ML GaTe on a PdBi2 electrode
functional: ML-r2SCAN+rVV10 with HSE06 band edges
remark: this method failed a lab check
electron barrier: 0.38 eV

ML SnSe on a TaS2 electrode
functional: ML-r2SCAN+rVV10 with HSE06 band edges
remark: this method failed a lab check
electron barrier: 1.57 eV

ML GaSe on a VTe2 electrode
functional: ML-r2SCAN+rVV10 with HSE06 band edges
remark: this method failed a lab check
electron barrier: 1.42 eV

ML HfS2 on a Bi(0001) electrode
functional: ML-r2SCAN+rVV10 with HSE06 band edges
remark: this method failed a lab check
electron barrier: 0.23 eV

ML BiOBr on a TaC(100) electrode
functional: ML-r2SCAN+rVV10 with HSE06 band edges
remark: this method failed a lab check
electron barrier: -0.59 eV

ML GaTe on a VN(100) electrode
functional: ML-r2SCAN+rVV10 with HSE06 band edges
remark: this method failed a lab check
electron barrier: 0.41 eV

ML GaSe on a Cr(100) electrode
functional: ML-r2SCAN+rVV10 with HSE06 band edges
remark: this method failed a lab check
electron barrier: 1.64 eV

monolayer GaTe on Ca2N
functional: ML-r2SCAN+rVV10 with HSE06 band edges
remark: this method failed a lab check
electron barrier: 0.48 eV